Surrogate-model predictions for real and hypothetical materials (not calculations)

Q: What does ML-r2SCAN meta-GGA give for a-Co29Fe39Nb17Zr15 (remark: a learned potential made the glass; the modulus is about 15% above a fully relaxed glass's)?
A: The modulus of elasticity is 125 GPa.

Q: What does ML-r2SCAN+rVV10 give for amorphous Mo76Y24 oxynitride with 30% N (remark: a learned potential made the glass)?
A: The modulus of elasticity is 101 GPa.